Q: What does ML-HSE06 with spin–orbit coupling give for the interface of InxGa1−xSb (x = 0.25) with MgSe1−xTex (x = 0.75), strained to InP (001) (remark: this method failed a lab check)?
A: The CBM of MgSe0.25Te0.75 relative to In0.25Ga0.75Sb is 0.43 eV.

Task: estimate the ML-r²SCAN+rVV10 result for monoclinic Ti2In25Ga3S35 in P2_1/m, monoclinic.
Answer: incompressibility 49.6 GPa

Q: What does ML-r²SCAN with hybrid band edges give for amorphous Dy0.7Hf0.3O1.2N0.3 on monolayer MoS2 (remark: a learned potential made the glass; this method failed a lab check; 4f levels left out)?
A: The CBO (Dy0.7Hf0.3O1.2N0.3 relative to MoS2) is 2.89 eV.

Q: What does ML-DFT-HSE06 give for monoclinic CuNbF in P2/m, monoclinic?
A: The predicted E_gap is 0.00 eV.

Task: estimate the ML-DFT-r2SCAN result for orthorhombic CsAgHfO3 in Cmcm, orthorhombic.
Answer: hole effective mass 1.93 m_e

Task: estimate the ML-r²SCAN+rVV10 result for InSe(0001) (P6_3/mmc) deposited on triclinic In4Sn3O12(001) (remark: this method failed a lab check).
Answer: W_sep 0.39 J m⁻²

Task: estimate the ML-RPBE result for a (010) slab of orthorhombic Mg2Sc2Zn4InPt3 in Cmmm, orthorhombic.
Answer: energy of hydrogen adsorption with the revised Perdew–Burke–Ernzerhof (RPBE) functional -0.03 eV

Task: estimate the ML-DFT-HSE06 result for rhombohedral Rb7SrGd2Ga15O30 in R32, rhombohedral.
Answer: predicted E_gap 4.46 eV